- amorphous Si87Al9Y4 oxynitride with 40% N: ML-r2SCAN+rVV10 (remark: a learned potential made the glass) Young's modulus 142 GPa
- a-La–Ag–Sb–Se (21 at.% La, 13 at.% Ag, 17 at.% Sb and 49 at.% Se): ML-r2SCAN+rVV10 (remark: a learned potential made the glass) Young's modulus 35.8 GPa
- a-Si-Ge-O-N (cation ratio Si:Ge = 87:13, N/(N+O) = 0.55): ML-r2SCAN+rVV10 (remark: a learned potential made the glass) Young's modulus 164 GPa
- a-Ge–Si–Te (51 at.% Ge, 10 at.% Si and 39 at.% Te): ML-r2SCAN+rVV10 (remark: a learned potential made the glass) Young's modulus 39.2 GPa